Task: estimate the ML-HSE result for Ca₂Ti₂SnO₈ [C2/m].
Answer: optical permittivity ε_opt 3.79

Q: What does ML-r²SCAN give for the (100) surface of Ca4Sc3Mo2 [P-1]?
A: The work function φ is 2.77 eV.

Q: What does ML-r²SCAN give for TiGe₇O₁₆ [Fmmm]?
A: The ΔE_f is -1.98 eV per atom.

Q: What does ML-r²SCAN+rVV10 give for CdAsI [Cmcm]?
A: The predicted band gap is 0.08 eV.